Neural-network predictions for possibly hypothetical materials (not calculations):

In<sub>0.0625</sub>Al<sub>0.9375</sub>As<sub>0.5625</sub>P<sub>0.4375</sub>/Al<sub>0.625</sub>Ga<sub>0.375</sub>As<sub>0.375</sub>Sb<sub>0.625</sub> interface on a (001) InAs<sub>0.375</sub>P<sub>0.625</sub> substrate / ML-HSE06 with spin–orbit coupling (remark: this method failed a lab check) / conduction-band offset (Al<sub>0.625</sub>Ga<sub>0.375</sub>As<sub>0.375</sub>Sb<sub>0.625</sub> minus In<sub>0.0625</sub>Al<sub>0.9375</sub>As<sub>0.5625</sub>P<sub>0.4375</sub>): 0.65 eV